Estimates, from a fitted model

For each compound: ML-estimated linear thermal expansion coefficient [10⁻⁶/K]; ML-estimated bulk modulus B [GPa]; ML-estimated characteristic Debye temperature [K]; ML-estimated highest optical phonon frequency [cm⁻¹]; ML-estimated hardness [HV]
Cd3Fe2Ge3O12 (Ia-3d, #230) = 6.5 160 470 802 909
LiIn3 = 31 40 170 210 49.7
Mn5B2Ge = 12 160 540 585 1075
Cr2SO6 = 7.3 100 550 1179 1098
Hf2SAs = 9 150 330 325 591
ZrBe2O4 = 7.4 190 760 973 1550
Cr0.89V0.11 = 7.6 180 600 345 774
Zn2Ir3NCl13 = 23 19 160 715 188
Sr4InB3O10 = 11 80 410 1385 562
In3.94Y0.06Sn3O12 = 9 190 440 746 968
Ga8Ir2Se = 12 100 270 276 467
YbSi2NO4 = 5.4 120 510 1122 1235
Si2InN = 6.2 110 440 651 905
ScGe2S2O = 12 47 310 606 298
Y5Fe11O24 = 9 160 550 736 1092
Rb2MgICl3 = 32 21 190 304 59
AgI2Cl3 = 37 14 120 272 60
Mo2TiRhC2 = 7.0 280 500 687 928
Pt0.7Yb0.3 = 11 180 220 198 415
SmB2C2 = 9 130 600 1272 491
LaBa2Au = 19 19 120 93.5 79
Si4Ni3 = 11 160 490 402 976
KY3BiF13 = 16 67 340 524 297
Fe0.64Mn0.36 = 12 130 440 317 535